- Na2BeGeO4 (Pc, no. 7): ML-r2SCAN ionic permittivity 3.54
- caesium bromide (Imm2, no. 44): ML-r2SCAN and r2SCAN+rVV10 ionic permittivity 2.67
- BaMo2TeO9 (P2_1, no. 4): ML-r2SCAN ionic permittivity 15.8
- barium aluminum niobium oxide BaAlNbO5 (C2/c, no. 15): ML-r2SCAN ionic permittivity 25.0
- calcium pyrovanadate (P-1, no. 2): ML-r2SCAN ionic permittivity 8.4
- cadmium manganese oxide Cd5Mn2O8 (Immm, no. 71): ML-r2SCAN+U and HSE06 ionic permittivity 9.7
- ZnV2O2F8 (C2/m, no. 12): ML-r2SCAN and r2SCAN+rVV10 ionic permittivity 2.83
- TmAgS2 (Pnma): ML-r2SCAN ionic permittivity 9.6
- niobium nickel selenide Nb2Ni3Se8 (Pbam, no. 55): ML-r2SCAN ionic permittivity 1.67
- La3MgAlS7 (P63): ML-r2SCAN ionic permittivity 10.5
- Ag2Ga2SeS3 (C2): ML-r2SCAN ionic permittivity 2.89
- barium scandium niobium oxide Ba4ScNbO8 (Cmmm, no. 65): ML-r2SCAN ionic permittivity 23.9